{"formula": "BaOs gate electrode on a-SiO₂", "xc": "ML-r2SCAN", "remark": "a learned potential made the glass", "unrelaxed interfacial separation energy per unit area [J/m2]": 2.08}
{"formula": "Mg(0001) on SrF2(111) (fluorite structure)", "xc": "ML-r2SCAN+rVV10 with HSE06 band edges", "φBn [eV]": 2.14}
{"formula": "barium magnesium pyrophosphate", "sg": "P-1", "case": "(100)-oriented surface, from the bulk band edges", "xc": "ML-r2SCAN", "valence band maximum below the vacuum level [eV]": 7.02}
{"formula": "FeAl₈", "sg": "I4/mmm", "case": "neutral Fe vacancy (V_Fe), in the iron-rich limit", "xc": "ML-r2SCAN", "energy of formation [eV]": 1.13}
{"formula": "La₂Mg₂Zn₂NiAu₇", "sg": "I-4m2", "xc": "ML-r2SCAN", "estimated bandgap [eV]": 0.00}
{"formula": "In₃GaO₆", "sg": "R-3", "case": "In-site Sn (Sn_In)", "xc": "ML-HSE06", "remark": "further charges may be stable", "trap level Et − Ev (+/0) [eV]": 2.97}
{"formula": "Li₃Mg₄TaAl₆SeO₁₆", "sg": "I-43m", "xc": "ML-r2SCAN", "bulk modulus [GPa]": 113}
{"formula": "In₀.₆₂₅Ga₀.₃₇₅As₀.₈₇₅P₀.₁₂₅/In₀.₃₇₅Al₀.₆₂₅As₀.₅Sb₀.₅ on a (001) GaAs substrate", "xc": "ML-HSE06 with spin–orbit coupling", "remark": "this method failed a lab check", "conduction band offset ΔEc (positive if lower in In₀.₆₂₅Ga₀.₃₇₅As₀.₈₇₅P₀.₁₂₅) [eV]": 0.56}
{"formula": "CsYGeS₄", "sg": "P2₁", "case": "(100)-oriented surface", "xc": "ML-r2SCAN", "E_ads(O) from r2SCAN [eV]": 1.70}
{"formula": "Ag2In2TeSe3", "sg": "C2", "case": "I on Se's site, in the growth that favours it most", "xc": "ML-r2SCAN+rVV10 with HSE06 band edges", "remark": "further charges may be stable", "formation energy (EF = Eg/2) [eV]": 0.80}
{"formula": "1L-WS₂/a-Ta₀.₉Al₀.₁O₂.₄ interface", "xc": "ML-r2SCAN with hybrid band edges", "remark": "a learned potential made the glass; this method failed a lab check", "electron tunneling barrier [eV]": 0.70}
{"formula": "Sr₆Zr₃Mn₃V₄O₂₄", "sg": "P2₁", "xc": "ML-r2SCAN+U", "remark": "without LO-TO splitting", "ω_max(Γ) [cm-1]": 823}
{"formula": "Cs4WS5", "sg": "P213", "xc": "ML-r2SCAN", "r2SCAN electronic dielectric constant": 3.61}
{"formula": "KNpH₂Cl₈", "sg": "P-1", "xc": "ML-r2SCAN+rVV10", "electron effective mass m* [mₑ]": 19.2}
{"formula": "WMoS₄", "sg": "Amm2", "case": "W-site Tm (Tm_W)", "xc": "ML-HSE06", "remark": "further charges may be stable; 4f levels left out", "trap level Et − Ev (0/−) [eV]": 0.11}
{"formula": "Zr₇Ga₇Fe₈Ir₇Pd₂", "sg": "R3m", "xc": "ML-r2SCAN", "αV/3 at room temperature [×10⁻⁶ K⁻¹]": 9.4}